Values estimated by a neural network for materials that may not exist (not first-principles results):

Sr2In15Ag2 [R-3m] by ML-r2SCAN meta-GGA -> plasma frequency 4.5 eV
Au (111) on top of LaScO3 (001) by ML-r2SCAN+rVV10 (remark: this method failed a lab check) -> W_sep 0.9 J m-2
LaMg2 (111)/BaSnO3 (110) junction by ML-r2SCAN+rVV10 (remark: this method failed a lab check) -> W_sep 3.5 J m-2
MnMg2SbO6 [P1] by ML-r2SCAN meta-GGA -> formation energy from the elements -2.3 eV/atom
WSe2 (0001) grown on cubic GaN (110) by ML-r2SCAN+rVV10 with HSE06 band edges -> E_v(WSe2) - E_v(GaN) 1.3 eV
Bi4Sc8Zr2SbC5 [Fm-3m] by ML-r2SCAN meta-GGA -> estimated electronic band gap 0.0 eV
FeMo3Nb4 (112) surface [Pmmm] by ML-RPBE -> E_ads(H) from RPBE -0.8 eV
Cu6Tl8Sc3S4 [P42] by ML-r2SCAN meta-GGA -> average linear thermal expansion coefficient at 300 K 22 ppm/°C
Ba2CsSiO4F [I4/mcm], chlorine incorporated on the fluorine sublattice by ML-HSE06 hybrid DFT (remark: further charges may be stable) -> donor level (+/0) above E_v 0.5 eV
amorphous Hf0.8Si0.2O0.87N0.22 on Ga2AsSb by ML-r2SCAN with hybrid band edges (remark: a learned potential made the glass; this method failed a lab check) -> E_c(Hf0.8Si0.2O0.87N0.22) - E_c(Ga2AsSb) 2.2 eV
CoAl(110) on Li3PO4(110) (lithiophosphate structure) by ML-r2SCAN+rVV10 with HSE06 band edges -> E_c − E_F at the interface 4.6 eV
Al(V) alloy at 700 K by ML-r2SCAN meta-GGA -> Gibbs energy of GB segregation -0.2 eV